Estimated by a model fitted to DFT

With ML-predicted HSE06, we obtain for Sc on Si's site next to Sc on Zr's site in ZrSiO4 in I41/amd (remark: shallow levels aren't counted) an acceptor level (0/1-) above E$_v$ of 0.86 eV.

Calculations on the complex formed by a substitutional In impurity at the Hf site and a substitutional Se impurity at the O site (In$_{\mathrm{Hf}}$–Se$_{\mathrm{O}}$) in HfZrO$_4$ (HZO) in Pc, No. 7 (an ordered alloy) with ML-HSE06 (remark: shallow levels aren't counted) yield a double acceptor level (1-/2-) above E$_v$ of 5.53 eV.

With estimated r2SCAN, we obtain for N migration by the interstitial mechanism in Y2O3 in Ia-3 (bixbyite, charge +3) a migration barrier of 0.9 eV.

With surrogate HSE06, we obtain for the complex formed by a substitutional Al impurity at the Ga site and antisite Ga on the As sublattice (Al$_{\mathrm{Ga}}$–Ga$_{\mathrm{As}}$) in cubic gallium(III) arsenide a pair binding energy for Fermi level at the valence band maximum (positive means attraction) of 0.18 eV.

Calculations on Y on La's site next to a vacancy of O in rhombohedral LaAlO3 in R-3c with surrogate HSE06 (remark: shallow levels aren't counted) yield a double donor level (2+/1+) above E$_v$ of 3.61 eV.

With estimated HSE06, we obtain for W on Si's site next to interstitial C in 4H-SiC in P63mc a pair binding energy for (W$_{\mathrm{Si}}$–C$_{\mathrm{i}}$)$^{×}$ from W$_{\mathrm{Si}}^{×}$ + C$_{\mathrm{i}}^{×}$ (positive means attraction) of 2.53 eV.

With ML-estimated HSE06, we obtain for the complex formed by a substitutional Be impurity at the Zn site and a substitutional Sn impurity at the Zn site (Be$_{\mathrm{Zn}}$–Sn$_{\mathrm{Zn}}$) in wurtzite zinc(II) oxide in P6$_3$mc, No. 186 (remark: shallow levels aren't counted) a donor level (1+/0) above E$_v$ of 2.51 eV.

With ML-HSE06, we obtain for the complex formed by a substitutional Sc impurity at the Zn site and the F interstitial (Sc$_{\mathrm{Zn}}$–F$_{\mathrm{i}}$) in InGaZnO$_4$ (IGZO) in P2/m, No. 10 (an ordered alloy) (remark: shallow levels aren't counted) a donor level (1+/0) above E$_v$ of 0.52 eV.

With surrogate HSE06, we obtain for the complex formed by a substitutional Ca impurity at the Si site and a substitutional Mg impurity at the Si site (Ca$_{\mathrm{Si}}$–Mg$_{\mathrm{Si}}$) in α-quartz silicon dioxide a pair binding energy for (Ca$_{\mathrm{Si}}$–Mg$_{\mathrm{Si}}$)$^{×}$ from Ca$_{\mathrm{Si}}^{×}$ + Mg$_{\mathrm{Si}}^{×}$ (positive means attraction) of 3.9 eV.

With surrogate HSE06, we obtain for the complex formed by a substitutional Au dopant and a substitutional Au dopant (Au$_{\mathrm{Si}}$–Au$_{\mathrm{Si}}$) in diamond cubic silicon (remark: shallow levels aren't counted) a donor level (1+/0) above E$_v$ of 0.07 eV.

With ML-estimated r2SCAN, we obtain for diffusion of the S$_{\mathrm{O}}$-V$_{\mathrm{O}}$ complex in zircon-type hafnium orthosilicate (q = +1) a migration barrier of 3.29 eV.

Calculations on interstitial Cu next to interstitial Li in monoclinic HfO2 in P21/c with estimated HSE06 yield a pair binding energy for (Cu$_{\mathrm{i}}$–Li$_{\mathrm{i}}$)$^{×}$ from Cu$_{\mathrm{i}}$′ + Li$_{\mathrm{i}}^{•}$ (positive means attraction) of 0.67 eV.

Calculations on the complex formed by a substitutional Sc impurity at the Mo site and a vacancy on the S sublattice (Sc$_{\mathrm{Mo}}$–V$_{\mathrm{S}}$) in 2H-molybdenum(IV) sulfide in P6$_3$/mmc, No. 194 with surrogate HSE06 yield a pair binding energy for (Sc$_{\mathrm{Mo}}$–V$_{\mathrm{S}}$)′′ from Sc$_{\mathrm{Mo}}$′′ + V$_{\mathrm{S}}^{×}$ (positive means attraction) of 0.47 eV.

Calculations on the complex formed by a substitutional As impurity at the O site and a substitutional Si impurity at the Ga site (As$_{\mathrm{O}}$–Si$_{\mathrm{Ga}}$) in beta-gallia in C2/m, No. 12 with estimated HSE06 (remark: shallow levels aren't counted) yield a transition level (4+/2+) above E$_v$ of 1.32 eV.

Calculations on the complex formed by a substitutional Hf impurity at the Sn site and the Cu interstitial (Hf$_{\mathrm{Sn}}$–Cu$_{\mathrm{i}}$) in cassiterite (stannic oxide) with surrogate HSE06 yield a pair binding energy for (Hf$_{\mathrm{Sn}}$–Cu$_{\mathrm{i}}$)$^{•••}$ from Hf$_{\mathrm{Sn}}^{×}$ + Cu$_{\mathrm{i}}^{•••}$ (positive means attraction) of 0.3 eV.

With ML-predicted HSE06, we obtain for the complex formed by a substitutional B impurity at the Si site and the Na interstitial (B$_{\mathrm{Si}}$–Na$_{\mathrm{i}}$) in zinc-blende SiGe (an ordered alloy) a pair binding energy for (B$_{\mathrm{Si}}$–Na$_{\mathrm{i}}$)$^{×}$ from B$_{\mathrm{Si}}$′ + Na$_{\mathrm{i}}^{•}$ (positive means attraction) of 0.34 eV.

Calculations on the complex formed by a substitutional Mg impurity at the Zr site and the N interstitial (Mg$_{\mathrm{Zr}}$–N$_{\mathrm{i}}$) in m-zirconium oxide with ML-estimated HSE06 (remark: shallow levels aren't counted) yield a donor level (1+/0) below E$_c$ of 3.55 eV.

With surrogate HSE06, we obtain for the complex formed by a substitutional Ag impurity at the Al site and a substitutional Ga impurity at the Al site (Ag$_{\mathrm{Al}}$–Ga$_{\mathrm{Al}}$) in sapphire (aluminium oxide) a pair binding energy for (Ag$_{\mathrm{Al}}$–Ga$_{\mathrm{Al}}$)′ from Ag$_{\mathrm{Al}}$′ + Ga$_{\mathrm{Al}}^{×}$ (positive means attraction) of 0.09 eV.

With ML-HSE06, we obtain for the complex formed by a substitutional Mn impurity at the Al site and a substitutional Si impurity at the Al site (Mn$_{\mathrm{Al}}$–Si$_{\mathrm{Al}}$) in wurtzite aluminum nitride a pair binding energy for (Mn$_{\mathrm{Al}}$–Si$_{\mathrm{Al}}$)$^{•}$ from Mn$_{\mathrm{Al}}^{×}$ + Si$_{\mathrm{Al}}^{•}$ (positive means attraction) of 0.13 eV.

With ML-estimated HSE06, we obtain for the complex formed by a substitutional In impurity at the Sr site and the Ni interstitial (In$_{\mathrm{Sr}}$–Ni$_{\mathrm{i}}$) in tetragonal strontium titanium oxide a pair binding energy for (In$_{\mathrm{Sr}}$–Ni$_{\mathrm{i}}$)$^{•}$ from In$_{\mathrm{Sr}}^{•}$ + Ni$_{\mathrm{i}}^{×}$ (positive means attraction) of 0.36 eV.

Calculations on the complex formed by a substitutional In impurity at the Mg site and a substitutional Na impurity at the Mg site (In$_{\mathrm{Mg}}$–Na$_{\mathrm{Mg}}$) in periclase (magnesia) with ML-estimated HSE06 (remark: shallow levels aren't counted) yield an acceptor level (0/1-) above E$_v$ of 6.5 eV.

With ML-estimated r2SCAN, we obtain for Ru migration by the interstitial mechanism in CdTe in F-43m (zinc-blende, charge +2) a migration barrier of 0.94 eV.

With estimated HSE06, we obtain for the complex formed by a substitutional As impurity at the In site and a substitutional Te impurity at the P site (As$_{\mathrm{In}}$–Te$_{\mathrm{P}}$) in ZB indium(III) phosphide (remark: shallow levels aren't counted) a double donor level (2+/1+) above E$_v$ of 0.12 eV.

Calculations on As on N's site next to interstitial Mn in wurtzite GaN in P63mc with surrogate HSE06 yield a pair binding energy for (As$_{\mathrm{N}}$–Mn$_{\mathrm{i}}$)$^{×}$ from As$_{\mathrm{N}}^{×}$ + Mn$_{\mathrm{i}}^{×}$ (positive means attraction) of 0.23 eV.

Calculations on diffusion of the F$_{\mathrm{Ti}}$-V$_{\mathrm{Ti}}$ complex in hcp titanium with ML-estimated r2SCAN yield a migration barrier of 1.23 eV.

Calculations on the complex formed by a substitutional Se impurity at the N site and a substitutional Sr impurity at the Si site (Se$_{\mathrm{N}}$–Sr$_{\mathrm{Si}}$) in β-silicon nitride with ML-estimated HSE06 yield a pair binding energy for (Se$_{\mathrm{N}}$–Sr$_{\mathrm{Si}}$)′ from Se$_{\mathrm{N}}^{•}$ + Sr$_{\mathrm{Si}}$′′ (positive means attraction) of 1.74 eV.

Calculations on diffusion of the Re$_{\mathrm{Ge}}$-V$_{\mathrm{Ge}}$ complex in diamond-cubic germanium (q = +2) with ML-predicted r2SCAN yield a migration barrier of 1.59 eV.

Calculations on diffusion of the F$_{\mathrm{Al}}$-V$_{\mathrm{Al}}$ complex in fcc aluminum with ML-r2SCAN yield a migration barrier of 1.05 eV.

Calculations on W migration by the vacancy mechanism in NiSi2 in Fm-3m (fluorite-type, on Si's site, paired with a vacancy of Si) with ML-r2SCAN yield a migration barrier of 2.01 eV.

With ML-predicted HSE06, we obtain for the complex formed by a substitutional Ga impurity at the B site and a substitutional Li impurity at the B site (Ga$_{\mathrm{B}}$–Li$_{\mathrm{B}}$) in h-boron nitride (remark: shallow levels aren't counted) an acceptor level (0/1-) above E$_v$ of 2.27 eV.

With ML-predicted HSE06, we obtain for C on W's site next to Ca on W's site in 2H-WS2 in P63/mmc a pair binding energy for (C$_{\mathrm{W}}$–Ca$_{\mathrm{W}}$)′ from C$_{\mathrm{W}}^{×}$ + Ca$_{\mathrm{W}}$′ (positive means attraction) of 1.48 eV.

Calculations on the complex formed by a Si-for-Be substitution and an Ag-for-Be substitution in bromellite (beryllium oxide) with ML-HSE06 yield a pair binding energy for Fermi level at the valence band maximum (positive means attraction) of -0.75 eV.